* melt-quenched amorphous Sb40Te31S29: ML-HSE (remark: a learned potential made the glass) estimated E_g excluding tail states 1.60 eV
* Mg2GaSbN4 in Pmn21: ML-HSE electronic contribution to the dielectric constant 4.90
* monoclinic CsSn5Cl11 in C2/m, (001) facet: an ML model of the study of adsorption in HSE06 (starting from r2SCAN's structures) H adsorption energy (HSE06) 1.41 eV
* orthorhombic Be7AlB8Pt4 in Pmmn: ML-r²SCAN bulk modulus K 210 GPa
* tetragonal Fe2Ni3Zn in P4/mmm: ML-r²SCAN E_f -0.13 eV/atom
* YAlO3 (100)–TiN (001) interface: ML-r2SCAN+rVV10 with HSE06 band edges n-type SBH 2.50 eV
* melt-quenched amorphous Ge5Si34Te52Se9: ML-r2SCAN+rVV10 (remark: a learned potential made the glass) elastic modulus (E) 18.7 GPa
* Ca2HfTiSi2O10 in P-1: ML-PBE0 static dielectric constant 19.9
* tetragonal In2TiBr6 in P-4n2: ML-r2SCAN+rVV10 effective mass of holes 1.33 m0
* Cr6P2Se in P-31m, (10-11) surface: ML-r²SCAN WF 4.03 eV
* interface of In0.5Al0.5As0.8125Sb0.1875 with In0.4375Al0.1875Ga0.375As0.375P0.625, pseudomorphic on InP(001): ML-HSE06 with spin–orbit coupling (remark: this method failed a lab check) barrier height for holes going from In0.5Al0.5As0.8125Sb0.1875 to In0.4375Al0.1875Ga0.375As0.375P0.625 0.24 eV
* amorphous Zr56Al29Si15 oxynitride with 28% N: ML-r2SCAN+rVV10 (remark: a learned potential made the glass) elastic modulus (E) 145 GPa
* monoclinic P2Se3 in P21/c, (010) facet: ML-r2SCAN+D4 ionisation energy 5.63 eV
* film of 4H SiC (11-20) on AgLaOS (001) [P4/nmm], lattice match 4: ML-r2SCAN+rVV10 (remark: this method failed a lab check) W_sep 1.55 J/m²
* Pmmn RuB2(110) on C2/m Ga4GeO8(001): ML-r2SCAN+rVV10 with HSE06 band edges (remark: this method failed a lab check) n-type SBH 0.74 eV
* film of AgCoO2 (10-12) [P63/mmc] on BaAl2O4 (0001) [P6322]: ML-r2SCAN+rVV10 (remark: this method failed a lab check) W_sep 1.82 J/m²
* LaPd2Ge3 in P6/mmm: ML-r²SCAN modulus of rigidity 42.9 GPa
* melt-quenched amorphous Hf0.65Al0.25La0.1O1.238N0.391: ML-r²SCAN (remark: a learned potential made the glass) static relative permittivity 19.5
* monoclinic Ga2Lu4Se9 in C2/m: ML-r2SCANh (remark: without LO-TO splitting) highest-frequency Γ mode without LO–TO splitting 273 cm-1
* IrPd3 in Pm-3m: ML-r²SCAN average linear thermal expansion coefficient at 300 K 10.9 ppm/K
* BeCl3·6H2O in P21/c: ML-r2SCAN+U+rVV10 E_f -1.21 eV/atom
* monoclinic Ag16Sb8FeSn7Mg8S24 in Cm: ML-r2SCAN+rVV10 bulk modulus K 52 GPa
* Hf2AsTe2 bilayer: ML-r2SCAN+rVV10 (remark: this method failed a lab check) work of separation W_sep 0.352 J/m²
* Cd(0001) on ThO2(110) (fluorite structure): ML-r2SCAN+rVV10 with HSE06 band edges n-type SBH 2.90 eV